{"compound": "P42/mnm MgH2(100) on Fm-3m PbS(100), fit 2", "method": "ML-r2SCAN+rVV10 with HSE06 band edges", "valence offset (film less substrate) [eV]": -2.7}
{"compound": "PbLa6HfO12", "space_group": "R-3, no. 148", "method": "ML-hybrid DFT (HSE06)", "predicted band gap [eV]": 4.0}
{"compound": "MgZnC", "space_group": "F-43m, no. 216", "method": "ML-DFT (r2SCAN)", "formation energy [eV per atom]": 0.2}
{"compound": "Li2Ta2MoTeO12", "space_group": "C2, no. 5", "system": "(20-1) facet", "method": "ML-DFT (r2SCAN)", "surface energy [J/m²]": 1.0}
{"compound": "Ag (001)/SnO2 (101) (rutile type) interface", "method": "ML-r2SCAN+rVV10", "remark": "this method failed a lab check", "work of separation [J/m²]": 1.4}
{"compound": "Al5N4", "space_group": "Cmc21, no. 36", "method": "ML-DFT (PBEsol)", "formation energy [eV per atom]": -1.2}
{"compound": "MgCuTi2O6", "space_group": "R3, no. 146", "system": "(10-14) facet", "method": "ML-DFT (r2SCAN)", "surface energy [J/m²]": 1.1}
{"compound": "HfSn2Au2N", "space_group": "P-62m, no. 189", "method": "ML-DFT (r2SCAN)", "shear modulus [GPa]": 29}